# Surrogate-model predictions for possibly hypothetical materials (not calculations)

Calculations on Al2WRu(1 0 0) surface (space group I4/mmm) with ML-DFT-r2SCAN yield a work function of 4.6 eV.
Calculations on the (0001) surface of BaCa3Pt (space group P3m1) with ML-DFT-r2SCAN yield a work function of 2.6 eV.
With ML-DFT-r2SCAN, we obtain for ReCe3N6(1 1 0) surface (space group Cmc21) a work function of 2.9 eV.
With ML-DFT-r2SCAN, we obtain for Ti3Ru2Mn(1 0 3) surface (space group P4/mmm) a work function of 4.5 eV.
With ML-DFT-r2SCAN, we obtain for BiNb3(2 1 1) surface (space group Pm-3n) a work function of 3.8 eV.
With ML-r²SCAN+rVV10, we obtain for PdBi5Ag18Se18(0 2 -1) surface (space group P1) a work function of 5.2 eV.
With ML-DFT-r2SCAN, we obtain for InZn5Te6(11-20) surface (space group R3m) a work function of 4.7 eV.
With ML-DFT-r2SCAN, we obtain for LaSrC4(1 1 -2) surface (space group C2/m) a work function of 2.3 eV.